However they are worded, all statements below give machine-learned estimates of the named method's results, not calculations or measurements. Some random noise has been added.

Here the interfacial work of separation (both surfaces relaxed, impurity retained by the one that binds it more strongly) for the Bi (0001)/Al-terminated Nb2AlC (0001) stack with manganese at an areal density of 7.2 nm^-2 between the layers (remark: this method has passed no lab check, and failed one on pairs that react) is given by ML-estimated r²SCAN+rVV10 as 1.90 J/m^2.
For the association energy (positive = bound) for neutral pair from neutral constituents for the (Al_Zn–Ti_i) defect complex in cubic zinc selenide, the ML-estimated HSE06 value is 0.55 eV.
We report the ML-estimated r2SCAN segregation energy (best interface site versus semiconductor bulk, negative values favour pile-up) for substitutional sulfur on the Si site at an interface site in the ErAu (relaxed from COD 1510124)/Si (111) stack (remark: an idealized interface) as -2.5 eV.
The ML-estimated r2SCAN result for the solute segregation energy (energy with the dopant at its preferred interface site less that with it in the semiconductor) of sulfur at an interstitial site at the boundary between Ge (111) and a film of In (remark: an idealized interface) is -2.8 eV.
We consider interstitial zirconium trapped by the vacancy-dopant cluster Sb3V in Ge (remark: all defects neutral), for which the ML-estimated HSE06 interstitial-to-cluster binding energy is 1.8 eV.
Here the work of separation (relaxed, with the impurity staying on whichever surface gives the lower energy) for a layer of Rh (111) on a substrate of LaScO3 (001) with a sheet density of 8.6e14 aluminum atoms per cm² sandwiched between them (remark: this method failed a lab check: a work of adhesion's change between two substrates) is given by ML-estimated r²SCAN+rVV10 as 2.00 J/m^2.
Within ML-estimated HSE06, the binding energy (positive if they attract) (between neutral defects) for the Mn_In-Zn_In complex in indium monophosphide comes to 0.3 eV.
Result for the nearest-neighbour pair of phosphorus substituting for Mo and the V_Se defect in ML MoSe2, ML-estimated HSE06 level, neutral complex binding energy: 2.51 eV.
The binding energy (neutral pair from neutral constituents, energy released on pairing) obtained with ML-estimated HSE06 for a N vacancy defect paired with O-site As in sinoite (N<sub>2</sub>OSi<sub>2</sub>) is 2.32 eV.
Estimated binding energy (positive if they attract) (between neutral defects) for the Mn-P pair (MnHf–PO) in hafnium zirconium oxide (HfZrO4) (Pc, an ordered alloy) (ML-estimated HSE06): 3.5 eV.
Using ML-estimated r2SCAN, we find that the relaxed interfacial work of separation for the Cu (111)/LaScO3 (100) junction incorporating 1.0e15 carbon atoms per square centimetre (remark: not checked against measurements) is about 0.51 J/m^2.
In the ML-estimated HSE06 description of the Cl-Re pair (Cl_S–Re_W) in 2H-WS₂, the binding energy (positive if they attract) (between neutral defects) is about 1.0 eV.
The predicted binding energy of the complex (neutral pair from neutral constituents, isolated defects minus complex) for Cr on La's site next to vanadium on La's site in rhombohedral LaAlO3 (R-3c), using ML-estimated HSE06, is 2.24 eV.
Result for F on O's site next to interstitial Au in ZrSiO4 (I41/amd), ML-estimated HSE06 level, binding energy (positive if they attract) (between neutral defects): 2.65 eV.
